Rough figures, taken from calculations and perturbed at random

Si-I, Al on Si's site next to interstitial C | approximate HSE06 (remark: Al_Si–C_i can rearrange into a lower defect) | binding energy for Al_Si(-1) + C_i(+1) → Al_Si–C_i(0): 0.78 eV
monoclinic HfO2 (space group P21/c), complex of a single Ca atom replacing Hf and In substituting for Hf at nearest-neighbour separation | approximate HSE06 | fixed-charge binding energy for Ca_Hf(-2) + In_Hf(-1) → Ca_Hf–In_Hf(-3): 0.07 eV
wurtzite GaN, one C atom in place of a host Ga atom paired with C at a site normally held by Ga at nearest-neighbour distance | approximate HSE06 | binding energy (attraction positive) for C_Ga(+1) + C_Ga(+1) + 3 e⁻ → C_Ga–C_Ga(-1): 1.93 eV
3C-SiC, nearest-neighbor pair of interstitial hydrogen and a B_C substitution | approximate HSE06 | complex binding energy, B_C(-1) + H_i(+1) → B_C–H_i(0): 1.68 eV